# Neural-network predictions for possibly hypothetical materials (not simulated directly)

formula; space group; system; theory; remark; result
film of crystalline Nb3AlN4 on a-HfO2; -; -; ML-r²SCAN; a learned potential made the glass; unrelaxed W_ad 2.4 J/m2
film of crystalline NbWC2 on a-Al2O3; -; -; ML-r²SCAN; "a learned potential made the glass; this method failed a lab check"; EWF 4.1 eV
Sr3InN3; P2_1/c; C at the N position (C_N); ML-HSE06; further charges may be stable; (-/0) CTL above the VBM 1.3 eV
Mg7Pd; R-3m; -; ML-r²SCAN; -; estimated energy gap 0.0 eV